Estimated by a model fitted to DFT

estimated r²SCAN+rVV10 run on Cr(110) on YAlO3(100) (orthorhombic perovskite structure) (remark: this method failed a lab check: a work of adhesion's change between two substrates) finished: work of separation = 2.11 J/m²
estimated r²SCAN+rVV10 run on ZnCO3(10-14)/Bi2O2Te(112) junction finished: work of separation = 0.45 J/m²
estimated r²SCAN+rVV10 run on CdAs2(110)/BaGeO3(001) junction finished: work of separation = 0.81 J/m²
estimated r²SCAN+rVV10 run on Ti(0001)/BaAgP(10-10) junction (remark: this method failed a lab check: work of separation) finished: work of separation = 1.72 J/m²
estimated r²SCAN+rVV10 run on TaIr3(110)/Bi2MoO6(120) junction (remark: this method failed a lab check: work of separation) finished: work of separation = 1.96 J/m²
estimated r²SCAN+rVV10 run on NbGe2(10-10)/LuTaO4(010) junction (remark: this method failed a lab check: work of separation) finished: work of separation = 1.06 J/m²
estimated r²SCAN+rVV10 run on Zn2SnO4(100) [spinel (110)]/ZrS3(001) junction finished: work of separation = 0.45 J/m²
estimated r²SCAN+rVV10 run on P6/mmm YB2(10-10) on F-43m BN(110) (remark: this method failed a lab check: work of separation) finished: work of separation = 2.72 J/m²